Throughout this document, values are a machine-learned model's estimates of what the named functional would produce, not calculations or measurements. Some random noise has been added.

For the segregation energy (best interface site versus semiconductor bulk, negative values favour pile-up) of an interstitial Pd atom at the interface of amorphous Al2Si2O7 on Ge(001) (remark: an idealized interface; a learned potential made the glass), ML-predicted r2SCAN yields -1.23 eV.
For the pairwise binding energy for the Zn interstitial with the Li interstitial as its nearest neighbour in Al2O3 (R-3c) (remark: all defects neutral), the ML-predicted HSE06 value is -0.28 eV.
For the segregation energy (energy change on moving the dopant from inside the semiconductor to its most stable interface site) for Be at a site normally held by Si at the interface that Si(001) forms with amorphous ErLaO3 (remark: an idealized interface; a learned potential made the glass), the ML-predicted r2SCAN value is -0.36 eV.
When Ba occupying one B site in the first coordination shell of one S atom in an interstitial position in BAs (F-43m) is treated with ML-predicted HSE06, the binding energy (separated minus paired, all defects neutral) is about 2.18 eV.
ML-predicted r2SCAN+rVV10 puts the interfacial work of separation for Cd(0001) on Mo-ended SrMoO3(001) (cubic perovskite structure) with 2.1 atoms of N per square nanometre where the two meet (remark: this method has passed no lab check, and failed one on pairs that react) at 1.05 J/m².
For N at an interstitial site trapped by a vacancy with three Al on neighbouring lattice sites in Ge (remark: all defects neutral), ML-predicted HSE06 gives the incremental interstitial binding energy as 5.82 eV.
